Estimates, from a fitted model

Columns: ML-estimated volume per atom [Å³/atom]; ML-estimated formation enthalpy [eV/atom]
Po3Ti5Au: 21.3 -0.49
RuSnTh: 22.5 -0.66
Th2SeN2: 20.0 -2.21
Cs2UH2O5: 18.13 -2.29
Yb3UP2OsO14: 12.97 -3.00
Th0.05Sc5.95Pd7Al16: 16.60 -0.80
Rb2PuF5: 19.71 -3.55
P-1 K9Sm3U12O32F2: 16.13 -3.33
Na2Pu3CoSi4: 20.6 -0.55
BiPaO4: 13.85 -2.85
Sr2UAs2O10: 15.24 -2.62
U3Co: 18.91 -0.11